A fitted model's guesses for real and hypothetical materials (not simulated directly):

With an ML model of the study of adsorption in HSE06 (starting from r2SCAN's structures), we obtain for a (110) slab of V4MoAl in P4/mmm, #123 an adsorption energy of Cl by HSE06 of -2.4 eV.
With an ML model of the study of adsorption in HSE06+D4 (starting from r2SCAN's structures), we obtain for a (110) slab of Co2ZrPd in Fm-3m, #225 an adsorption energy of H by HSE06+D4 of -1.0 eV.
Calculations on a (010) slab of Sr3Ir in Pnma, #62 with ML-RPBE yield an adsorption energy of N by RPBE of -0.3 eV.
With an ML model of the study of adsorption in HSE06 (starting from r2SCAN's structures), we obtain for a (010) slab of marcasite-type OsTe2 an adsorption energy of S by HSE06 of -0.3 eV.
With ML-RPBE, we obtain for a (01-11) slab of HfMnSb2 in P-3m1, #164 an adsorption energy of H by RPBE of 0.0 eV.
Calculations on a (110) slab of LiLaPd6B in P-4m2, #115 with ML-RPBE yield an adsorption energy of H by RPBE of -0.5 eV.
With ML-RPBE, we obtain for a (331) slab of RuFeZn6 in Fm-3m, #225 an adsorption energy of O by RPBE of 0.0 eV.
Calculations on a (111) slab of Ni3Pt in Pm-3m, #221 with ML-BEEF-vdW, on RPBE's structures yield an adsorption energy of S by BEEF-vdW of -1.7 eV.
With ML-r2SCAN, we obtain for the (001) surface of Zr8Si5As3Se8 in P1 an adsorption energy of O by r2SCAN of 0.9 eV.
With ML-RPBE, we obtain for a (110) slab of ScNi3Pt4 in I4/mmm, #139 an adsorption energy of H by RPBE of -0.5 eV.
With an ML model of the study of adsorption in HSE06 (starting from r2SCAN's structures), we obtain for a (31-1) slab of Ba2Sn3O8 in C2/m, #12 an adsorption energy of F by HSE06 of 1.1 eV.
Calculations on a (0001) slab of AgSbP2Se6 in R-3, #148 with ML-BEEF-vdW, on RPBE's structures yield an adsorption energy of O by BEEF-vdW of 1.7 eV.
Calculations on the (100) surface of Mg2TiSn2O8 in C2/m with an ML model of the study of adsorption in HSE06+D4 (starting from r2SCAN's structures) yield an adsorption energy of CO by HSE06+D4 of -0.3 eV.
Calculations on a (011) slab of CuZn2(SbO4)2 in P-1, #2 with ML-r2SCAN yield an adsorption energy of COOH by r2SCAN of -0.5 eV.
With ML-r2SCAN, we obtain for a (0001) slab of Hf4GaSb3 in R3, #146 an adsorption energy of F by r2SCAN of -2.7 eV.
With ML-r2SCAN, we obtain for a (201) slab of Hf2NiB2 in P4/mbm, #127 an adsorption energy of Cl by r2SCAN of -2.5 eV.